Surrogate-model predictions

Formula; Theory; Remark; Result
cubic LaPb3(110)/fcc Rh(111) interface; surrogate r2SCAN+rVV10; -; work of separation (WoS) 2.86 J/m²
hexagonal Sr(10-10)/TiSi2(001) (Fddd) interface; surrogate r2SCAN+rVV10; -; work of separation (WoS) 1.61 J/m²
cubic ZrRu(110)/CsCl-type PrCd(100) interface; surrogate r2SCAN+rVV10; -; work of separation (WoS) 2.73 J/m²
CoAl(110)/molybdenum disilicide-type WSi2(110) interface; surrogate r2SCAN+rVV10; this method has passed no lab check, and failed one on pairs that react; interfacial cleavage energy 4.11 J/m²
B2 ErMg(110)/cubic Cs2SnCl6(110) interface; surrogate r2SCAN+rVV10; this method failed a lab check: work of separation; work of separation (WoS) 1.73 J/m²
R-3c Ni3C(10-14) on Fm-3m NbN(100); surrogate r2SCAN+rVV10; -; work of separation (WoS) 3.14 J/m²
Fm-3m TiC(100) on R-3m BaSiF6(10-10); surrogate r2SCAN+rVV10; this method failed a lab check: work of separation; work of separation (WoS) 0.44 J/m²
cubic HoTe(100)/B27-TiB(101) interface; surrogate r2SCAN+rVV10; -; work of separation (WoS) 2.15 J/m²
fcc Au(100)/rutile RuO2(110) interface; surrogate r2SCAN+rVV10; -; work of separation (WoS) 1.25 J/m²
tetragonal TiAl(101)/hexagonal Pt2B(0001) interface; surrogate r2SCAN+rVV10; -; work of separation (WoS) 4.92 J/m²
cubic YPt3(100)/tetragonal Hf3Te2(001) interface; surrogate r2SCAN+rVV10; -; work of separation (WoS) 1.44 J/m²
cubic TbHg(111)/trigonal TiSe2(0001) interface; surrogate r2SCAN+rVV10; -; work of separation (WoS) 1.93 J/m²
rock-salt InTe(111)/trigonal MgAl2C2(0001) interface; surrogate r2SCAN+rVV10; this method failed a lab check: work of separation; work of separation (WoS) 0.65 J/m²
MAX-phase V2GaC(0001)/orthorhombic KAuO2(011) interface; surrogate r2SCAN+rVV10; this method failed a lab check: work of separation; work of separation (WoS) 4.43 J/m²
PbFCl-type NdOCl(001)/orthorhombic Sb2Se3(100) interface; surrogate r2SCAN+rVV10; -; work of separation (WoS) 0.26 J/m²
fcc Co(100)/tetragonal Cr5B3(101) interface; surrogate r2SCAN+rVV10; -; work of separation (WoS) 5.5 J/m²
bcc Li(100)/hexagonal perovskite Ba5Nb4O15(0001) interface; surrogate r2SCAN+rVV10; this method failed a lab check: work of separation; work of separation (WoS) 1.49 J/m²
P63/mmc Ta3AlC2(0001) on P63/mmc Zn(0001); surrogate r2SCAN+rVV10; -; work of separation (WoS) 3.37 J/m²
I4/mmm MoSi2(001) on Pnma Cr3C(001); surrogate r2SCAN+rVV10; -; work of separation (WoS) 4.81 J/m²
Fm-3m Cu(111) on P42/mnm TiO2(100); surrogate r2SCAN+rVV10; this method failed a lab check: work of separation; work of separation (WoS) 0.78 J/m²
Fd-3m LaRh2(111) on Fm-3m Cu(100); surrogate r2SCAN+rVV10; -; work of separation (WoS) 2.63 J/m²
cubic Fe(110)/cubic Fe3O4(110) interface; surrogate r2SCAN+rVV10; -; work of separation (WoS) 3.12 J/m²
Pm-3m CoAl(100) on Pmmn Cu3Sn(001); surrogate r2SCAN+rVV10; -; work of separation (WoS) 4.06 J/m²
Cmcm YGe3(010) on P63/mmc Zr2InN(0001); surrogate r2SCAN+rVV10; -; work of separation (WoS) 4.36 J/m²
Cmcm BaPd(010) on Fd-3m ZrMo2(110); surrogate r2SCAN+rVV10; -; work of separation (WoS) 1.88 J/m²
D88 Ti5Si3(0001)/hexagonal Co(0001) interface; surrogate r2SCAN+rVV10; -; work of separation (WoS) 4.32 J/m²
Ta(110)/rutile-type SnO2(101) interface; surrogate r2SCAN+rVV10; this method failed a lab check: a work of adhesion's change between two substrates; interfacial cleavage energy 5.03 J/m²
P63/mmc V2AlC(0001) on Pm-3m LaPb3(110); surrogate r2SCAN+rVV10; -; work of separation (WoS) 2.75 J/m²
Fm-3m NbC(100) on P63/mmc PdTe(0001); surrogate r2SCAN+rVV10; -; work of separation (WoS) 1.92 J/m²
fcc Pd(111)/rhombohedral Fe2O3(01-12) interface; surrogate r2SCAN+rVV10; this method failed a lab check: work of separation; work of separation (WoS) 1.8 J/m²
cubic ZrO2(110)/monoclinic YTaO4(001) interface; surrogate r2SCAN+rVV10; -; work of separation (WoS) 1.74 J/m²
P41212 Ti5Si4(101) on Fm-3m KBr(110); surrogate r2SCAN+rVV10; this method failed a lab check: work of separation; work of separation (WoS) 0.68 J/m²